Surrogate-model predictions

Calculations on the Sn_C–V_C complex carrying total charge 0 in SiC (F-43m) (3C) with ML-r2SCAN yield a kinetic barrier to long-range diffusion of 6.04 eV.

Calculations on the interstitial Mn atom, q = +4 in monoclinic ZrO2 with ML-predicted r2SCAN yield a migration barrier of 2.45 eV.